Rough figures, taken from calculations and perturbed at random

zinc-blende GaP, interstitial antimony diffusion, -1 charge state by approximate HSE → E$_{m}$ (3D) 1.72 eV
hexagonal BN, interstitial ruthenium diffusion, +2 charge state by approximate HSE → migration barrier in the (0 0 1) plane 3.08 eV
hexagonal La$_{2}$O$_{3}$, vacancy-mediated yttrium diffusion on the lanthanum sublattice, -3 charge state by approximate r²SCAN → migration barrier in the (0 0 1) plane 2.2 eV
rock-salt MgO, vacancy-mediated fluorine diffusion on the oxygen sublattice, +3 charge state by approximate r²SCAN (remark: The guest and the vacancy have formal charges of one sign, so they may repel, and be kept together only by the definition) → E$_{m}$ (3D) 1.86 eV
polar orthorhombic HfO$_{2}$, interstitial manganese diffusion, +3 charge state, unpaired electrons: 4 by approximate r²SCAN (remark: r2SCAN's barrier changed by +0.44 eV from the smaller supercell to the larger, so it may not be converged in the cell's size) → [0 0 1] migration barrier 1.99 eV
rock-salt TiN, vacancy-mediated fluorine diffusion on the nitrogen sublattice by approximate r²SCAN → E$_{m}$ (3D) 2.22 eV
bixbyite Y$_{2}$O$_{3}$, vacancy-mediated fluorine diffusion on the oxygen sublattice, +3 charge state by approximate r²SCAN (remark: The guest and the vacancy have formal charges of one sign, so they may repel, and be kept together only by the definition) → E$_{m}$ (3D) 1.2 eV
monoclinic ZrO$_{2}$, interstitial nickel diffusion, +2 charge state by approximate HSE (remark: At the highest saddle the closed shell isn't the lowest electronic state; If the spin changes on the way, to 2 unpaired electrons, the barrier in r2SCAN could be as low as 3.06 eV; If the spin changes on the way, to 2 unpaired electrons, the barrier in HSE06 could be as low as 2.79 eV) → migration barrier in the (1 0 0) plane 3.95 eV
YF3 in Pnma, Pt migration by the interstitial mechanism, orthorhombic, charge 0 by approximate r²SCAN → [0 1 0] migration barrier 1.21 eV
Sc2O3 in Ia-3, Cl migration by the interstitial mechanism, bixbyite, charge +1 by approximate r²SCAN → E$_{m}$ (3D) 1.82 eV
bixbyite In$_{2}$O$_{3}$, interstitial tin diffusion, +4 charge state by approximate r²SCAN (remark: In r2SCAN a form with the displaced host atom further from the guest, or the host further rearranged, lies up to 0.9 eV below the lowest compact form; The r2SCAN search in 320 sites also met a path whose top is at only about 1.4 eV; The lowest form's or the saddle's largest moves, in the smaller cell and then in HSE06, add up to over 0.8 Å, so HSE06's value is less sure) → E$_{m}$ (3D) 1.82 eV
diamond-cubic C, interstitial silver diffusion, neutral, unpaired electrons: 3 by approximate HSE (remark: If the spin changes on the way, to 1 unpaired electrons, the barrier in r2SCAN could be as low as 4.51 eV; If the spin changes on the way, to 1 unpaired electrons, the barrier in HSE06 could be as low as 4.36 eV) → E$_{m}$ (3D) 6.01 eV
fcc Au, vacancy-mediated niobium diffusion on the gold sublattice by approximate r²SCAN → E$_{m}$ (3D) 1.07 eV
wurtzite BeO, interstitial nickel diffusion, neutral by approximate r²SCAN → migration barrier in the (0 0 1) plane 0.66 eV